Machine-learning estimates, not calculations

According to ML-r2SCAN+rVV10, HoTl (110) (Pm-3m) grown on CdTe (110) (F-43m) (remark: this method failed a lab check: work of separation) has a work of interfacial separation of 1.2 J/m².

According to ML-r2SCAN+rVV10, Ta3AlC2 (0001) (P63/mmc) grown on Rb2Se (111) (Fm-3m) (remark: this method failed a lab check: work of separation) has a work of interfacial separation of 0.4 J/m².

According to ML-r2SCAN+rVV10, Pmc21 AlGaN2(100) [wurtzite (11-20)] on Fdd2 Ag2O3(010) has a work of interfacial separation of 3.4 J/m².

According to ML-r2SCAN+rVV10, PaAs2 (001) (P4/nmm) grown on ScSb (100) (Fm-3m) has a work of interfacial separation of 1.7 J/m².

According to ML-r2SCAN+rVV10, CuAu3 (110) (Pm-3m) grown on VN (100) (Fm-3m) has a work of interfacial separation of 1.7 J/m².

At the ML-r2SCAN+rVV10 level, WB (001) (I41/amd) grown on Mo2C (111) (Pbcn) shows a work of interfacial separation of 4.1 J/m².

According to ML-r2SCAN+rVV10, Ho2O2Se (01-11) (P-3m1) grown on LaSeF (10-10) (P63/mmc) has a work of interfacial separation of 0.6 J/m².

According to ML-r2SCAN+rVV10, I41/amd Sn(110) on P6222 TaGe2(0001) has a work of interfacial separation of 2 J/m².